Q: What does ML-r²SCAN give for SrMn2As2 [No. 139] (temp. 300 K)?
A: The lattice thermal conductivity without isotope scattering is 3.05 W/m-K.

Q: What does an ML model of a dielectric-dependent hybrid + spin-orbit coupling give for a PbTiO3/AgNbO3 heterostructure, strained to BaSnO3 (001) (remark: this method failed a lab check)?
A: The valence band lineup (PbTiO3 measured from AgNbO3) is 0.28 eV.

Q: What does ML-r²SCAN give for GeNb2O5 [P1]?
A: The predicted band gap E_g is 0.03 eV.

Q: What does ML-r2SCAN with HSE06 band edges give for TiRu on O-terminated diamond(001) (remark: this method failed a lab check)?
A: The Schottky barrier to the conduction band is 3.56 eV.

Q: What does ML-r2SCAN+rVV10 give for Rb2Li2TeSe [P4mm]?
A: The ΔH_f is -1.32 eV/atom.

Q: What does ML-HSE give for Zn2Ga2B2As4SeS [No. 156]?
A: The ΔH_f is -0.39 eV/atom.

Task: estimate the ML-r2SCAN+rVV10 result for NaTl5Cl6 [No. 12].
Answer: hole effective mass 0.68 m_e

Q: What does ML-HSE06 + spin-orbit coupling give for an AlAs0.5Sb0.5/In0.25Al0.25Ga0.5As heterostructure, strained to InP (001) (remark: this method failed a lab check)?
A: The valence band lineup (AlAs0.5Sb0.5 measured from In0.25Al0.25Ga0.5As) is 0.00 eV.

Q: What does ML-HSE give for BaSr2Sc2O6 [I4/mmm]?
A: The optical dielectric constant is 3.64.

Task: estimate the ML-r²SCAN result for a-Hf25.1Bi8.5Pb5O47.8N13.5 (remark: a learned potential made the glass).
Answer: low-frequency dielectric constant 23.9

Task: estimate the ML-r2SCAN+rVV10 result for NaICl2 [No. 65] (temp. 300 K).
Answer: lattice thermal conductivity without isotope scattering 1.18 W/m-K

Q: What does ML-r2SCAN+rVV10 give for Mg2SbSi [No. 19]?
A: The modulus of rigidity (G) is 26.0 GPa.

Task: estimate the ML-r2SCAN+rVV10 result for Hf(BH4)2F2 [P-421m].
Answer: K_0 25.2 GPa

Task: estimate the ML-r2SCAN+rVV10 result for amorphous Sn43Al22Zn20Zr15 oxide (remark: a learned potential made the glass).
Answer: mass density (ρ) 5.65 g/cm^3

Q: What does ML-HSE give for Co2Si4O11 [No. 2]?
A: The predicted band gap E_g is 3.50 eV.

Q: What does ML-r²SCAN give for Ti3TaMo8(101) surface [No. 71]?
A: The adsorption energy E_ads of N at the r2SCAN level is -2.56 eV.

Task: estimate the ML-r2SCAN+rVV10 result for K3AcCe2Ga3S10 [No. 5].
Answer: effective mass of electrons 22.9 m_e

Q: What does ML-r2SCAN+U give for BaV2O5 [No. 59]?
A: The effective mass of electrons is 5.3 m_e.

Q: What does ML-r2SCAN+rVV10 give for Ga(010) on SrF2(111) (fluorite structure) (remark: this method failed a lab check)?
A: The separation work is 0.32 J m⁻².

Task: estimate the ML-r²SCAN result for a single germanium impurity atom in Au [No. 225].
Answer: heat of solution with respect to the pure elemental solute 0.65 eV

Task: estimate the ML-HSE06 + spin-orbit coupling result for In0.9375Ga0.0625P0.4375Sb0.5625/MgTe on GaSb(110) (remark: this method failed a lab check).
Answer: conduction band lineup (MgTe measured from In0.9375Ga0.0625P0.4375Sb0.5625) 1.27 eV

Q: What does ML-r²SCAN give for Rh2CoAl4 [I4/mmm]?
A: The K_0 is 167 GPa.

Q: What does ML-r2SCAN+rVV10 give for Ga2NiTe2Se2 [I4]?
A: The effective mass of electrons is 1.32 m_e.

Q: What does ML-DD-RSH-CAM give for Al at the Ti position in TiO2 [No. 12] (remark: further charges may be stable)?
A: The acceptor ionization energy (0/-1) is 2.02 eV.